# Neural-network predictions for known or invented materials (not calculations)

| Crystal | Space group | Method | ρ [g/cm³] |
|---|---|---|---|
| monoclinic Rb4CsPoSe8 | #12 | ML-r2SCAN+rVV10 | 4.4 |